Learned estimates of DFT results for known or invented materials (not simulated directly)

When AlSb/In0.0625Al0.9375Sb on GaAs(001) is calculated with ML-HSE06+SOC (remark: this method failed a lab check), the electron barrier from the first layer into the second is 0.00 eV.
When In0.375Ga0.625As/AlAs0.5625Sb0.4375 on GaSb(001) is calculated with ML-HSE06+SOC (remark: this method failed a lab check), the electron barrier from the first layer into the second is 0.93 eV.
When AlSb/GaAs0.25Sb0.75 on AlAs0.6875P0.3125(001) is calculated with ML-HSE06+SOC (remark: this method failed a lab check), the electron barrier from the first layer into the second is 0.31 eV.
When InAs0.625P0.375/In0.6875Al0.3125As on InP(001) is calculated with ML-HSE06+SOC (remark: this method failed a lab check), the electron barrier from the first layer into the second is 0.26 eV.
When the Cd$_{0.8125}$Mg$_{0.1875}$S$_{0.8125}$Te$_{0.1875}$–InGaAs (In content 75%) heterointerface, coherently strained to (001)-oriented InP is calculated with ML-HSE06+SOC (remark: this method failed a lab check), the electron barrier from the first layer into the second is -0.40 eV.
We ran ML-HSE06+SOC on the CdMgTe (Cd content 37.5%)–HgCdTe (Hg content 12.5%) heterointerface, coherently strained to (110)-oriented InSb (remark: this method failed a lab check) and found that its electron barrier from the first layer into the second is -0.69 eV.
When In0.25Ga0.75P/InAs on In0.25Ga0.75As(001) is calculated with ML-HSE06+SOC (remark: this method failed a lab check), the electron barrier from the first layer into the second is -0.77 eV.
When InAs/Ga0.8125Al0.1875As0.625Sb0.375 on InAs(001) is calculated with ML-HSE06+SOC (remark: this method failed a lab check), the electron barrier from the first layer into the second is 0.54 eV.
When the AlGaAs (Al content 43.75%)–GaAs heterointerface, coherently strained to (001)-oriented GaP$_{0.875}$Sb$_{0.125}$ is calculated with ML-HSE06+SOC (remark: this method failed a lab check), the electron barrier from the first layer into the second is -0.09 eV.
We ran ML-HSE06+SOC on the CdMgS (Cd content 62.5%)–InGaP (In content 31.25%) heterointerface, coherently strained to (001)-oriented Al$_{0.25}$Ga$_{0.75}$As (remark: this method failed a lab check) and found that its electron barrier from the first layer into the second is 0.45 eV.
We ran ML-HSE06+SOC on Al0.25Ga0.75N/In0.3125Al0.5625Ga0.125N on ZnO(0001) (remark: this method failed a lab check) and found that its electron barrier from the first layer into the second is -0.49 eV.
We ran ML-HSE06+SOC on In0.125Ga0.875As/In0.625Al0.375As on InP(001) (remark: this method failed a lab check) and found that its electron barrier from the first layer into the second is 0.23 eV.
We ran ML-HSE06+SOC on the MgTe–In$_{0.5}$Al$_{0.5}$P$_{0.5}$Sb$_{0.5}$ heterointerface, coherently strained to (001)-oriented InAs$_{0.3125}$Sb$_{0.6875}$ (remark: this method failed a lab check) and found that its electron barrier from the first layer into the second is -0.99 eV.
When the AlGaSb (Al content 37.5%)–InAs heterointerface, coherently strained to (001)-oriented InP is calculated with ML-HSE06+SOC (remark: this method failed a lab check), the electron barrier from the first layer into the second is -1.10 eV.
We ran ML-HSE06+SOC on the InAlAs (In content 37.5%)–Ge heterointerface, coherently strained to (001)-oriented Ge (remark: this method failed a lab check) and found that its electron barrier from the first layer into the second is -0.22 eV.
When the SiGe (Ge content 87.5%)–SiGe (Ge content 21.875%) heterointerface, coherently strained to (001)-oriented Si$_{0.75}$Ge$_{0.25}$ is calculated with ML-HSE06+SOC (remark: this method failed a lab check), the electron barrier from the first layer into the second is -0.31 eV.
We ran ML-HSE06+SOC on the In$_{0.4375}$Al$_{0.25}$Ga$_{0.3125}$P–In$_{0.125}$Al$_{0.8125}$Ga$_{0.0625}$As$_{0.5}$Sb$_{0.5}$ heterointerface, coherently strained to (001)-oriented InAs (remark: this method failed a lab check) and found that its electron barrier from the first layer into the second is 0.49 eV.
When AlAs0.6875Sb0.3125/ZnSe on GaAs(110) is calculated with ML-HSE06+SOC (remark: this method failed a lab check), the electron barrier from the first layer into the second is 0.02 eV.
When the CdS$_{0.375}$Se$_{0.5625}$Te$_{0.0625}$–Zn$_{0.4375}$Cd$_{0.5625}$S$_{0.5625}$Se$_{0.0625}$Te$_{0.375}$ heterointerface, coherently strained to (001)-oriented AlP is calculated with ML-HSE06+SOC (remark: this method failed a lab check), the electron barrier from the first layer into the second is 0.48 eV.
When the AlGaP (Al content 31.25%)–InGaP (In content 31.25%) heterointerface, coherently strained to (001)-oriented Al$_{0.25}$Ga$_{0.75}$P is calculated with ML-HSE06+SOC (remark: this method failed a lab check), the electron barrier from the first layer into the second is 0.09 eV.
When the In$_{0.125}$Ga$_{0.875}$As$_{0.9375}$P$_{0.0625}$–SiGe (Ge content 6.25%) heterointerface, coherently strained to (001)-oriented Si$_{0.5}$Ge$_{0.5}$ is calculated with ML-HSE06+SOC (remark: this method failed a lab check), the electron barrier from the first layer into the second is -0.45 eV.
We ran ML-HSE06+SOC on the InGaAs (In content 62.5%)–ZnSeTe (Te content 56.25%) heterointerface, coherently strained to (001)-oriented In$_{0.875}$Al$_{0.125}$As (remark: this method failed a lab check) and found that its electron barrier from the first layer into the second is 1.06 eV.
When the GaAsSb (Sb content 56.25%)–Ge heterointerface, coherently strained to (001)-oriented InP is calculated with ML-HSE06+SOC (remark: this method failed a lab check), the electron barrier from the first layer into the second is -0.30 eV.
When the InP–GaAsSb (Sb content 87.5%) heterointerface, coherently strained to (110)-oriented InAs is calculated with ML-HSE06+SOC (remark: this method failed a lab check), the electron barrier from the first layer into the second is 0.46 eV.
We ran ML-HSE06+SOC on the In$_{0.25}$Al$_{0.3125}$Ga$_{0.4375}$As–In$_{0.6875}$Al$_{0.3125}$As$_{0.75}$Sb$_{0.25}$ heterointerface, coherently strained to (001)-oriented InP (remark: this method failed a lab check) and found that its electron barrier from the first layer into the second is -0.09 eV.
When CdS0.8125Se0.1875/In0.5Al0.5As on AlAs0.1875P0.8125(001) is calculated with ML-HSE06+SOC (remark: this method failed a lab check), the electron barrier from the first layer into the second is 0.66 eV.
When the In$_{0.75}$Al$_{0.25}$As$_{0.125}$Sb$_{0.875}$–InSb heterointerface, coherently strained to (110)-oriented InSb is calculated with ML-HSE06+SOC (remark: this method failed a lab check), the electron barrier from the first layer into the second is 0.02 eV.
When the SiGe (Ge content 71.875%)–Pb heterointerface, coherently strained to (001)-oriented Si$_{0.5}$Ge$_{0.5}$ is calculated with ML-HSE06+SOC (remark: this method failed a lab check), the electron barrier from the first layer into the second is -0.18 eV.
When In0.1875Al0.125Ga0.6875As0.5P0.5/In0.1875Al0.0625Ga0.75As0.8125P0.1875 on Ge(110) is calculated with ML-HSE06+SOC (remark: this method failed a lab check), the electron barrier from the first layer into the second is -0.19 eV.
We ran ML-HSE06+SOC on In0.1875Al0.5Ga0.3125Sb/GaAs0.875Sb0.125 on InP(110) (remark: this method failed a lab check) and found that its electron barrier from the first layer into the second is -0.63 eV.
We ran ML-HSE06+SOC on ZnSe/Hg0.1875Cd0.8125Se on Zn0.4375Mg0.5625S0.6875Te0.3125(110) (remark: this method failed a lab check) and found that its electron barrier from the first layer into the second is -0.81 eV.
We ran ML-HSE06+SOC on the In$_{0.9375}$Al$_{0.0625}$As$_{0.5625}$P$_{0.4375}$–InP heterointerface, coherently strained to (001)-oriented Hg$_{0.4375}$Mg$_{0.5625}$Se (remark: this method failed a lab check) and found that its electron barrier from the first layer into the second is 0.18 eV.